Formula	Space group	Case	Method	Remark	Result
LiHfNiAl	F-43m	Ni diffusion via vacancies, path: the easiest	ML-HSE06 on a learned potential's paths	-	migration energy ΔEm 2.22 eV
Np2Si2Ge3Bi3S5	P3m1	-	ML-DFT (r2SCAN)	-	estimated bandgap 0.00 eV
K2LiTaMo2O6	Cmcm	-	ML-DFT (r2SCAN)	-	κL (avg., isotopically pure, 300 K, r2SCAN-BTE) 11.7 W/(m·K)
melt-quenched amorphous Si0.2Sb0.14Se0.66	-	-	ML-r2SCAN+rVV10	a learned potential made the glass	E_form -0.31 eV/atom
AuGeP	R3m	(11-20) slab	an ML model of the study of adsorption in HSE06+D4 (starting from r2SCAN's structures)	-	energy of adsorption of nitrogen from D4-corrected HSE06 1.31 eV
Ti3ZrO	Cmcm	(130) surface	ML-DFT (r2SCAN)	-	work function Φ 3.73 eV
Ag33Se4	P4/mmm	-	ML-r2SCAN+rVV10	-	formation energy per atom -0.04 eV/atom
InxAl1−xP (x = 0.5625)/AlP1−xSbx (x = 0.625) heterostructure (substrate: GaAs(001))	-	-	ML-HSE06 with spin–orbit coupling	this method failed a lab check	CBO (AlP0.375Sb0.625 relative to In0.5625Al0.4375P) -0.19 eV